crystal; symmetry; system; functional; remark; result
PbSc₂I₂; R3̄m; -; ML-r2SCAN+rVV10; -; enthalpy of formation -1.1 eV per atom
crystalline HfTaC₂/a-HfSiO₄ interface; -; -; ML-r²SCAN; a learned potential made the glass; unrelaxed Wad 1.3 J m-2
BaSi/ZnO(0001̄); -; -; ML-r2SCAN with HSE06 band edges; this method failed a lab check; Schottky barrier Φn 0.0 eV
PmGd₂Al₃Se₉; P2₁/m; -; ML-r2SCAN and r2SCAN+rVV10; -; total (electronic + ionic) dielectric constant 15
NbSe₂/ML PtSe₂ contact; -; -; ML-r2SCAN+rVV10 with HSE06 band edges; this method failed a lab check; Schottky barrier Φn 1.3 eV
VIrRuAl; F4̄3m; -; ML-r²SCAN; -; enthalpy of formation -0.7 eV per atom
SmNb4S8; P63/mmc; neutral Nb vacancy, Nb-rich; ML-r2SCAN+rVV10; -; formation energy 5.0 eV
InₓAl₁₋ₓAs (x = 0.375)/In₀.₂₅Al₀.₇₅As₀.₅Sb₀.₅ heterojunction, coherently strained to (001)-oriented InP; -; -; ML-HSE06 + spin-orbit coupling; this method failed a lab check; hole barrier from the first layer into the second layer -0.5 eV